Machine-learning estimates, not calculations

Cu$_{3}$Ge(100) on ZnO(10$\bar{1}$0) / ML-estimated r2SCAN+rVV10 (remark: this method failed a lab check: work of separation) / separation work: 1.29 J m-2
Ta(110) on tetragonal YSi$_{2}$(001) / ML-estimated r2SCAN+rVV10 / separation work: 4.47 J m-2
Nb$_{3}$Sn(100) on HoS(100) / ML-estimated r2SCAN+rVV10 / separation work: 2.08 J m-2
Fm-3m Co2MnAl(110) on I4/mcm Cr5B3(001) / ML-estimated r2SCAN+rVV10 / separation work: 5.21 J m-2
Aem2 Ta3S2(010) on P4/mmm TiAl(101) / ML-estimated r2SCAN+rVV10 / separation work: 1.64 J m-2
Au(111) on Hf$_{3}$AlN(010) / ML-estimated r2SCAN+rVV10 / separation work: 4.19 J m-2
Pt(111) coating on Sr-terminated SrZrO$_{3}$(010) (orthorhombic perovskite structure) / ML-estimated r2SCAN+rVV10 (remark: this method failed a lab check: a work of adhesion's change between two substrates) / ideal work of separation (W$_{sep}$): 1.22 J m-2
Sr$_{2}$SnS$_{4}$(100) on CuInSe$_{2}$(110) / ML-estimated r2SCAN+rVV10 / separation work: 0.53 J m-2
PtCoO$_{2}$(01$\bar{1}$2) on RbNdS$_{2}$(10$\bar{1}$4) / ML-estimated r2SCAN+rVV10 (remark: this method failed a lab check: work of separation) / separation work: 0.89 J m-2
Cu(001) coating on LaScO$_{3}$(001) (orthorhombic perovskite structure) / ML-estimated r2SCAN+rVV10 (remark: this method failed a lab check: a work of adhesion's change between two substrates) / ideal work of separation (W$_{sep}$): 1.25 J m-2
Au(111) on TmIn$_{3}$(100) / ML-estimated r2SCAN+rVV10 / separation work: 2.34 J m-2
CoSn(10$\bar{1}$0) on PtSe$_{2}$(0001) / ML-estimated r2SCAN+rVV10 / separation work: 1.33 J m-2
Au(001) on NbB(010) (CrB structure) / ML-estimated r2SCAN+rVV10 (remark: this method has passed no lab check, and failed one on pairs that react) / ideal work of separation (W$_{sep}$): 3.8 J m-2
P21/m ZrTe3(10-1) on Pnma Ca2SiO4(100) / ML-estimated r2SCAN+rVV10 (remark: this method failed a lab check: work of separation) / separation work: 0.51 J m-2
In(101) coating on V$_{2}$C(111) (ζ-Fe2N structure) / ML-estimated r2SCAN+rVV10 (remark: this method has passed no lab check, and failed one on pairs that react) / ideal work of separation (W$_{sep}$): 2.46 J m-2
HfSe$_{3}$(10$\bar{1}$) on AgI(110) / ML-estimated r2SCAN+rVV10 / separation work: 0.21 J m-2
Ca(001) on NaCl(110) (rock salt structure) / ML-estimated r2SCAN+rVV10 (remark: this method failed a lab check: a work of adhesion's change between two substrates) / ideal work of separation (W$_{sep}$): 0.51 J m-2
TaN(11$\bar{2}$0) [P$\bar{6}$m2] on BaNb$_{7}$O$_{9}$(001) / ML-estimated r2SCAN+rVV10 / separation work: 1.93 J m-2
Ag$_{2}$O(100) on BaZrN$_{2}$(001) / ML-estimated r2SCAN+rVV10 / separation work: 1.81 J m-2
Pm-3m SrHg(110) on Fm-3m SrCl2(110) / ML-estimated r2SCAN+rVV10 (remark: this method failed a lab check: work of separation) / separation work: 0.52 J m-2
BaSe3(001) (P-42_1m)/Ag2BaSnSe4(001) (I222) interface / ML-estimated r2SCAN+rVV10 / separation work: 0.65 J m-2
YRh$_{2}$(111) on Sc$_{3}$InN(111) / ML-estimated r2SCAN+rVV10 / separation work: 3.17 J m-2
I4/mmm In(110) on P63mc ZnO(11-20) / ML-estimated r2SCAN+rVV10 (remark: this method failed a lab check: work of separation) / separation work: 1.09 J m-2
YAg(110) on tetragonal MoO$_{2}$(101) / ML-estimated r2SCAN+rVV10 / separation work: 2.99 J m-2